| crystal | functional | remark | Young's modulus [GPa] |
|---|---|---|---|
| amorphous bismuth lanthanum lutetium oxide (Bi0.45La0.36Lu0.19O1.5) | ML-r²SCAN+rVV10 | a learned potential made the glass | 57 |
| a-S-Ge-Sb-As (34 at.% Ge, 17 at.% Sb and 13 at.% As, balance S) | ML-r²SCAN+rVV10 | a learned potential made the glass | 34 |